ML-r2SCAN with HSE06 band edges predicts that antisite Cd on the Hg sublattice (CdHg) in ordered Hg₀.₂Cd₀.₈Te (I-4, no. 82) (remark: further charges may be stable) has a (0/-) charge transition level above the VBM of 1.62 eV.
ML-r2SCAN+rVV10 predicts that Ga₄GeSb₂S (I-4, no. 82) (remark: without LO-TO splitting) has an ω_max(Γ) of 299 cm-1.
ML-r2SCAN predicts that V6Ca (Pmma) has an estimated bandgap energy of 0.00 eV.
ML-r2SCAN predicts that a dilute Ti solute in Ru (P63/mmc) has a dissolution energy from the elemental solute of -1.09 eV.